Estimated by a model fitted to DFT

At the ML-predicted HSE06 hybrid DFT level, Hf on Zn's site next to interstitial Be in zinc-blende ZnS [F-43m] shows an association energy (> 0 is attractive) for Hf_Zn^{0} + Be_i^{0} ⇌ (Hf_Zn–Be_i)^{0} of 0.62 eV.

At the ML-HSE06 hybrid DFT level, As on Si's site next to Ge on Si's site in diamond cubic Si [Fd-3m] shows an association energy (> 0 is attractive) for As_Si^{+1} + Ge_Si^{0} ⇌ (As_Si–Ge_Si)^{+1} of -0.01 eV.